# Properties predicted by machine learning for known or invented materials

Compound; Space group; Functional; Result
Li2CaMgI6; Pc; ML-DFT-r2SCAN; Young's modulus of elasticity 20.8 GPa
Y2RhGa8; P-6; ML-DFT-r2SCAN; mean interband ε″ (800–2500 nm) 45.7